Neither calculated nor measured, every value below is a machine-learned model's estimate of what the named method would find. Some random noise has been added.

For the bulk-to-interface segregation energy for an interface between CoSi2 and SiGe(001) containing an interstitial Ti atom (remark: an idealized interface), the ML-predicted r2SCAN value is -3.4 eV.
For a system consisting of a complex of one vacancy and three C and one Al on adjoining lattice sites in Si (Fd-3m) (remark: all defects neutral), the ML-predicted HSE06 cumulative binding energy is 2.37 eV.
What does ML-predicted HSE06 give for the interstitial trapping energy (energy before capture minus energy after, neutral charge states throughout) of the defect in Si (Fd-3m) made by adding the Na_i defect to the vacancy-dopant cluster Ge4V? 1.90 eV.
Entry for the Sn-on-Si substitution and a vacancy left by a missing N atom side by side in orthorhombic Si2N2O: ML-predicted HSE06 neutral-pair binding energy = 3.1 eV.
The ML-predicted HSE06 value of the interstitial binding energy (relative to the existing neutral cluster and a distant neutral interstitial, positive if bound) for the vacancy-dopant cluster BeV in Ge after capturing one Fe atom in an interstitial position is about 3.3 eV.
ML-predicted HSE06 predicts the defect-pair binding energy for the 1NN complex of the O_i defect with the Mo-on-Si substitution in silicon (remark: all defects neutral) to be 0.5 eV.
With the ML-predicted HSE06 functional, the neutral complex binding energy for an extra Mo atom between lattice sites and Ti at an interstitial site side by side in bulk 2H-WSe2 works out to about 3.08 eV.
Result for one N atom in place of a host Si atom and Co at a site normally held by Si in adjacent positions in the silicon lattice, ML-predicted HSE06 level, complex binding energy (sum of the two neutral formation energies minus that of the neutral pair): 2.18 eV.
We consider SiGe, ordered as zinc blende (the real alloy is random) with one Pt atom in place of a host Si atom sitting right next to substitutional Cd on the Si site, for which the ML-predicted HSE06 neutral-state binding energy is 0.69 eV.
ML-predicted r2SCAN | Bi occupying one Si site located at the Si(001)/ScAs boundary (remark: an idealized interface) | dopant segregation energy (best interface site relative to the semiconductor interior, negative if the interface is preferred) | about -1.2 eV
At the ML-predicted r2SCAN level, the dopant segregation energy for Pd2Si (Fe2P type) on Ge(111) with an extra Hf atom between lattice sites at the interface (remark: an idealized interface) is -3.08 eV.
Our ML-predicted r2SCAN estimate of the segregation energy per dopant atom for an extra Sc atom between lattice sites at the junction of Sn and Si(110) (remark: an idealized interface) is about -1.5 eV.
ML-predicted r2SCAN | Ti(0001) on rock salt-type ScN(001) with 4.0 H atoms per square nanometre where the two meet (remark: not checked against measurements) | relaxed work of separation | 3.08 J/m²
The ML-predicted HSE06 value of the neutral binding energy (referenced to the two isolated neutral defects, positive if pairing is favoured) for an interstitial Cr atom trapped at a vacancy in Si is 2.7 eV.
When Sb(0001)/La2SiO5(100) (X1 oxyorthosilicate structure) with 2.33 ML of O between film and substrate (remark: this method failed a lab check: a work of adhesion's change between two substrates) is treated with ML-predicted r2SCAN+rVV10, the relaxed work of separation is about 0.38 J/m2.
The ML-predicted r2SCAN+rVV10 data give the impurity-modified work of separation for a layer of Cu(001) on a substrate of fluorite-type CaF2(111) with 10.5 atoms of O per square nanometre sandwiched between them (remark: this method failed a lab check: a work of adhesion's change between two substrates) as 0.4 J/m².
For the O_i defect as a nearest neighbour of the Te-on-O substitution in wurtzite BeO, ML-predicted HSE06 gives the binding energy (energy released when two neutral defects form a neutral pair) as 1.0 eV.
